Surrogate-model predictions

- zinc-blende silicon carbide, Al–K complex (Al_C–K_i): ML-predicted HSE06 binding energy E_b for (Al_C–K_i)• formed from Al_C× + K_i• (positive means attraction) 0.51 eV
- wurtzite AlN [P63mc], P on Al's site next to S on N's site: surrogate HSE06 binding energy E_b for (P_Al–S_N)••• formed from P_Al•• + S_N• (positive means attraction) -1.17 eV
- alpha-alumina [R-3c, No. 167], Cr–H complex (Cr_i–H_i): estimated HSE06 binding energy E_b for neutral pair from neutral constituents (positive means attraction) 2.28 eV
- tetragonal zirconium silicate (ZrSiO4) [I4_1/amd, No. 141], Ba–N complex (Ba_Zr–N_i): surrogate HSE06 binding energy E_b for (Ba_Zr–N_i)• formed from Ba_Zr′ + N_i•• (positive means attraction) 2.61 eV
- rutile germanium dioxide, N diffusing interstitially, triply positive: surrogate r²SCAN migration barrier 1.47 eV
- cubic indium oxide, Mg–Fe complex (Mg_In–Fe_i): ML-predicted HSE06 (remark: shallow levels aren't counted) (+1/+2) double donor level above the valence band 1.37 eV
- wurtzite gallium nitride [P6_3mc, No. 186], C–Cl complex (C_Ga–Cl_N): estimated HSE06 (remark: shallow levels aren't counted) (+1/+3) transition level above the valence band 2.17 eV
- m-hafnium oxide, Ba–Sr complex (Ba_Hf–Sr_Hf): ML-predicted HSE06 binding energy E_b for (Ba_Hf–Sr_Hf)′′′′ formed from Ba_Hf′′ + Sr_Hf′′ (positive means attraction) -0.38 eV